Values estimated by a neural network for possibly hypothetical materials:

Calculations on ZnBeS$_{2}$ (Pmc2$_{1}$) with ML-r2SCAN yield a magnitude of d$_{h}$ of 0.31 pC/N.
Calculations on Sr$_{5}$W$_{3}$O$_{14}$ (F222) with ML-r²SCAN+rVV10 and r²SCAN yield a magnitude of d$_{h}$ of 0.00 pC/N.
Calculations on ordered GaSi$_{1.5}$Sn$_{0.5}$S$_{3}$ (Cc) with ML-r²SCAN+U and PBEsol+U yield a magnitude of d$_{h}$ of 11.04 pC/N.
Calculations on ordered NaTa$_{0.5}$Nb$_{0.5}$O$_{3}$ (P4mm) with ML-r2SCAN yield a magnitude of d$_{h}$ of 18.91 pC/N.
With ML-r²SCAN+rVV10 and r²SCAN, we obtain for Cu$_{2}$AsAlTe$_{4}$ (I$\bar{4}$2m) a magnitude of d$_{h}$ of 0.06 pC/N.
Calculations on Ca$_{2}$RuO$_{5}$ (I4mm) with ML-r2SCAN yield a magnitude of d$_{h}$ of 15.01 pC/N.
With ML-r²SCAN+rVV10 and r²SCAN, we obtain for RhOF (P3m1) a magnitude of d$_{h}$ of 5.33 pC/N.
With ML-r2SCAN, we obtain for Sm$_{2}$Be$_{2}$TiO$_{7}$ (P$\bar{4}$2$_{1}$m) a magnitude of d$_{h}$ of 0.19 pC/N.
With ML-r2SCAN, we obtain for RbHfIO$_{6}$ (P312) a magnitude of d$_{h}$ of 0.00 pC/N.
With ML-r2SCAN, we obtain for Be$_{6}$Tl$_{3}$Zn$_{3}$InTe$_{15}$ (R3) a magnitude of d$_{h}$ of 1.53 pC/N.
Calculations on ordered InTe$_{1.5}$Se$_{0.5}$Au (Pm) with ML-r2SCAN yield a magnitude of d$_{h}$ of 6.25 pC/N.
Calculations on Sr$_{3}$Fe$_{3}$SbIr$_{2}$O$_{14}$ (P321) with ML-r2SCAN yield a magnitude of d$_{h}$ of 0.05 pC/N.
Calculations on ZrGeSeS3 (Cmc21) with ML-r²SCAN+rVV10 and r²SCAN yield a magnitude of d$_{h}$ of 2.99 pC/N.
Calculations on BaAsP (C2) with ML-r2SCAN yield a magnitude of d$_{h}$ of 0.75 pC/N.
Calculations on ZnBe$_{2}$S$_{3}$ (Cmc2$_{1}$) with ML-r2SCAN yield a magnitude of d$_{h}$ of 0.25 pC/N.
Calculations on BaCaZnS$_{2}$F$_{2}$ (I$\bar{4}$m2) with ML-r²SCAN+rVV10 and r²SCAN yield a magnitude of d$_{h}$ of 0.27 pC/N.
With ML-r²SCAN+rVV10 and r²SCAN, we obtain for K(H$_{3}$PO$_{4}$)(HSO$_{4}$) (P2$_{1}$) a magnitude of d$_{h}$ of 6.32 pC/N.
With ML-r²SCAN+U and HSE06, we obtain for Ni$_{2}$ScNbO$_{6}$ (R3) a magnitude of d$_{h}$ of 4.52 pC/N.
Calculations on AgCd$_{2}$GaSe$_{4}$ (I$\bar{4}$2m) with ML-r²SCAN+rVV10 and r²SCAN yield a magnitude of d$_{h}$ of 0.00 pC/N.
With ML-r2SCAN, we obtain for Pb3BiAuS5 (Cm) a magnitude of d$_{h}$ of 19.27 pC/N.
Calculations on In$_{7}$SnIrO$_{8}$ (F$\bar{4}$3m) with ML-r2SCAN yield a magnitude of d$_{h}$ of 0.00 pC/N.
Calculations on RbB$_{2}$Sb$_{3}$Se$_{4}$O$_{19}$ (Cc) with ML-r2SCAN yield a magnitude of d$_{h}$ of 3.23 pC/N.
With ML-r²SCAN+rVV10 and r²SCAN, we obtain for As$_{2}$Se$_{2}$S (R3m) a magnitude of d$_{h}$ of 11.57 pC/N.
With ML-r2SCAN, we obtain for Sn3GeMo4O16 (Pm) a magnitude of d$_{h}$ of 14.20 pC/N.